Machine-learned estimates follow: all values approximate what the named method would give, and none is a calculation or measurement. Some random noise has been added.

The ML-r2SCAN+rVV10 functional places the relaxed work of adhesion for NiAl (110) in contact with N-terminated Ta2N (-12-11) across an interface containing an amount of N equivalent to 0.56 ML (remark: this method has passed no lab check, and failed one on pairs that react) at 2.4 J m-2.
For NiAl (110) on HfN (001) with Ti at a dose of 4.4e14 cm^-2 where the two meet (remark: this method has passed no lab check, and failed one on pairs that react), the relaxed film-substrate work of separation expected from ML-r2SCAN+rVV10 is 3.5 J m-2.
With the ML-r2SCAN+rVV10 functional, the relaxed separation work (lower of the values for leaving the impurity on the film or on the substrate) for the interface between Al (111) and ZrSi (210) containing Ti at a dose of 1.1e15 cm^-2 (remark: this method has passed no lab check, and failed one on pairs that react) works out to 3.4 J m-2.
ML-DFT-r2SCAN puts the relaxed adhesion energy (work per area to split the interface, minimized over which surface keeps the impurity) for β-silicon nitride-structured Si3N4 (0001) covered first with 2.0e14 N atoms per square centimetre and then with Ni (111) (remark: not checked against measurements) at 2.1 J m-2.
In the ML-DFT-r2SCAN description of W (110) on LaAlO3 (11-20) with N at a dose of 8.7e14 cm^-2 between them (remark: not checked against measurements), the relaxed adhesion energy (work per area to split the interface, minimized over which surface keeps the impurity) is 1.11 J m-2.
ML-r2SCAN+rVV10 puts the relaxed film-substrate work of separation for the Pd (001)/Sr-terminated SrHfO3 (101) interface after the addition of Al at a coverage of 0.89 ML (remark: this method failed a lab check: a work of adhesion's change between two substrates) at 1.5 J m-2.
Q: What is the ML-r2SCAN+rVV10 work of adhesion (energy per area to part the interface into relaxed surfaces, leaving the impurity where the energy is lower) for the Pd (111)/polar orthorhombic hafnia-structured ZrO2 (210) boundary decorated with 0.94 ML of C (remark: this method failed a lab check: a work of adhesion's change between two substrates)? A: 0.8 J m-2.
Within the ML-DFT-r2SCAN approximation, the separation energy per unit area (after relaxation, impurity kept on the side that minimizes the energy) for the Ni (111)/β-silicon nitride-structured Si3N4 (0001) interface with 1.2e15 atoms/cm² of O (remark: not checked against measurements) takes the value 1.4 J m-2.
